Surrogate-model predictions

## Os(0001) coating on TiSi(110)
ML-predicted r2SCAN+rVV10 results
remark: this method has passed no lab check, and failed one on pairs that react
work of separation: 4.1 J/m²